# Properties predicted by machine learning for materials that may not exist (not calculations)

ML-PBEsol+U, on the structure from r2SCAN+U run on BiTi2TaO8 in Cmmm finished: clamped-ion dielectric permittivity ε(∞) = 7.2